Rough figures, taken from calculations and perturbed at random

crystal  space group  case  theory  remark  result
diamond-cubic Ge  Fd-3m  B on Ge's site next to interstitial O  approximate HSE  -  pair binding energy (B_Ge^{1-} + O_i^{0} → (B_Ge–O_i)^{1-}, energy cost of separating the pair) 1.09 eV
IGZO  No. 10  Sn–Sn complex (Sn_Ga–Sn_Ga), an ordered alloy  approximate HSE  -  pair binding energy (neutral pair from neutral constituents, energy cost of separating the pair) -0.34 eV
4H-silicon carbide  -  Cl–P complex (Cl_C–P_C)  approximate HSE  -  pair binding energy (Cl_C^{1-} + P_C^{1+} + e⁻ → (Cl_C–P_C)^{1-}, energy cost of separating the pair) 0.13 eV
β-gallium oxide  No. 12  Si–Ti complex (Si_Ga–Ti_Ga)  approximate HSE  -  pair binding energy (Si_Ga^{1+} + Ti_Ga^{1+} → (Si_Ga–Ti_Ga)^{2+}, energy cost of separating the pair) -0.31 eV
α-alumina  No. 167  Ca–vacancy complex (Ca_Al–Va_Al)  approximate HSE  Ca_Al–v_Al(+2) can rearrange into a lower defect; the host may rearrange around Ca_Al–v_Al(+2); Ca_Al–v_Al can rearrange into a lower defect; v_Al(+2) can rearrange into a lower defect; the host may rearrange around v_Al(+2); v_Al can rearrange into a lower defect  pair binding energy (Ca_Al^{0} + Va_Al^{2+} → (Ca_Al–Va_Al)^{2+}, energy cost of separating the pair) 1.2 eV
hexagonal gallium nitride  -  Be–P complex (Be_Ga–P_N)  approximate HSE  Be_Ga–P_N can rearrange into a lower defect  pair binding energy (neutral pair from neutral constituents, energy cost of separating the pair) 1.05 eV
monoclinic zirconia  No. 14  Nb–Si complex (Nb_Zr–Si_Zr)  approximate HSE  -  pair binding energy (neutral pair from neutral constituents, energy cost of separating the pair) 0.39 eV
rutile germanium dioxide  No. 136  Al–Ga complex (Al_Ge–Ga_Ge)  approximate HSE  the host may rearrange around Al_Ge–Ga_Ge(+1)  pair binding energy (Al_Ge^{0} + Ga_Ge^{0} + h⁺ → (Al_Ge–Ga_Ge)^{1+}, energy cost of separating the pair) 0.17 eV
polar orthorhombic hafnium oxide  No. 29  vacancy–H complex (Va_Hf–H_i)  approximate HSE  v_Hf(-4) may not be converged; v_Hf can rearrange into a lower defect  pair binding energy (Va_Hf^{4-} + H_i^{1+} → (Va_Hf–H_i)^{3-}, energy cost of separating the pair) 2.49 eV